I4/mcm Ni2B(101) on R-3c AlF3(10-14) | ML-r²SCAN+rVV10 with HSE06 band edges (remark: this method failed a lab check) | electron Schottky barrier: 3.6 eV
ordered KBiTeSe0.5S0.5 (010) surface [Cc] | ML-r²SCAN+rVV10 | specific surface energy: 0.4 J/m^2
GaN/a-Zn0.9Hf0.1O0.67N0.29 interface | ML-r²SCAN with hybrid band edges (remark: a learned potential made the glass; this method failed a lab check) | electron barrier height: -0.6 eV
PbI2 monolayer supported on Pb(111) | ML-r²SCAN+rVV10 with HSE06 band edges (remark: this method failed a lab check) | electron Schottky barrier: -0.3 eV